# Machine-learning estimates for known or invented materials

ML-HSE06 with spin–orbit coupling run on Ga₀.₂₅Al₀.₇₅As–AlP₀.₆₂₅As₀.₃₇₅ heterointerface on a (001) Si₀.₀₃Ge₀.₉₇ substrate (remark: this method failed a lab check) finished: VBO (Al₀.₇₅Ga₀.₂₅As − AlAs₀.₃₇₅P₀.₆₂₅) = 0.33 eV
ML-HSE06 with spin–orbit coupling run on Al₀.₅₆₂₅Ga₀.₄₃₇₅As₀.₉₃₇₅P₀.₀₆₂₅–In₀.₇₅Al₀.₂₅As₀.₃₁₂₅P₀.₆₈₇₅ heterointerface on a (001) InP substrate (remark: this method failed a lab check) finished: VBO (Al₀.₅₆₂₅Ga₀.₄₃₇₅As₀.₉₃₇₅P₀.₀₆₂₅ − In₀.₇₅Al₀.₂₅As₀.₃₁₂₅P₀.₆₈₇₅) = 0.26 eV
ML-HSE06 with spin–orbit coupling run on AlP₀.₄₃₇₅As₀.₅₆₂₅–GaP₀.₄₃₇₅As₀.₅₆₂₅ heterointerface on a (110) Ge substrate (remark: this method failed a lab check) finished: VBO (AlAs₀.₅₆₂₅P₀.₄₃₇₅ − GaAs₀.₅₆₂₅P₀.₄₃₇₅) = -0.59 eV
ML-HSE06 with spin–orbit coupling run on Al0.8125Ga0.1875Sb/Al0.5625Ga0.4375Sb on InAs(001) (remark: this method failed a lab check) finished: VBO (Al₀.₈₁₂₅Ga₀.₁₈₇₅Sb − Al₀.₅₆₂₅Ga₀.₄₃₇₅Sb) = -0.11 eV
ML-HSE06 with spin–orbit coupling run on In₀.₁₂₅Al₀.₁₂₅Ga₀.₇₅As–AlP heterointerface on a (110) GaAs substrate (remark: this method failed a lab check) finished: VBO (In₀.₁₂₅Al₀.₁₂₅Ga₀.₇₅As − AlP) = 0.94 eV
ML-HSE06 with spin–orbit coupling run on AlAs0.3125Sb0.6875/In0.8125Ga0.1875As0.625P0.375 on GaAs(001) (remark: this method failed a lab check) finished: VBO (AlAs₀.₃₁₂₅Sb₀.₆₈₇₅ − In₀.₈₁₂₅Ga₀.₁₈₇₅As₀.₆₂₅P₀.₃₇₅) = 0.39 eV
ML-HSE06 with spin–orbit coupling run on In₀.₇₅Ga₀.₂₅As₀.₇₅Sb₀.₂₅–In₀.₅₆₂₅Ga₀.₄₃₇₅As₀.₆₂₅P₀.₃₇₅ heterointerface on a (001) InP substrate (remark: this method failed a lab check) finished: VBO (In₀.₇₅Ga₀.₂₅As₀.₇₅Sb₀.₂₅ − In₀.₅₆₂₅Ga₀.₄₃₇₅As₀.₆₂₅P₀.₃₇₅) = 0.51 eV
ML-HSE06 with spin–orbit coupling run on Hg₀.₆₈₇₅Zn₀.₃₁₂₅S₀.₅Te₀.₅–AlSb₀.₈₇₅As₀.₁₂₅ heterointerface on a (001) GaSb substrate (remark: this method failed a lab check) finished: VBO (Hg₀.₆₈₇₅Zn₀.₃₁₂₅S₀.₅Te₀.₅ − AlAs₀.₁₂₅Sb₀.₈₇₅) = -0.25 eV
ML-HSE06 with spin–orbit coupling run on In0.75Ga0.25P/AlP0.25Sb0.75 on InP(110) (remark: this method failed a lab check) finished: VBO (In₀.₇₅Ga₀.₂₅P − AlP₀.₂₅Sb₀.₇₅) = -0.58 eV
ML-HSE06 with spin–orbit coupling run on InP₀.₄₃₇₅As₀.₅₆₂₅–Al₀.₁₈₇₅Ga₀.₈₁₂₅As₀.₂₅P₀.₇₅ heterointerface on a (110) InP substrate (remark: this method failed a lab check) finished: VBO (InAs₀.₅₆₂₅P₀.₄₃₇₅ − Al₀.₁₈₇₅Ga₀.₈₁₂₅As₀.₂₅P₀.₇₅) = 0.08 eV
ML-HSE06 with spin–orbit coupling run on Ge/MgS0.75Te0.25 on GaAs(110) (remark: this method failed a lab check) finished: VBO (Ge − MgS₀.₇₅Te₀.₂₅) = 1.88 eV
ML-HSE06 with spin–orbit coupling run on GaAs–In₀.₆₈₇₅Al₀.₂₅Ga₀.₀₆₂₅As₀.₆₈₇₅Sb₀.₃₁₂₅ heterointerface on a (001) GaSb substrate (remark: this method failed a lab check) finished: VBO (GaAs − In₀.₆₈₇₅Al₀.₂₅Ga₀.₀₆₂₅As₀.₆₈₇₅Sb₀.₃₁₂₅) = 0.17 eV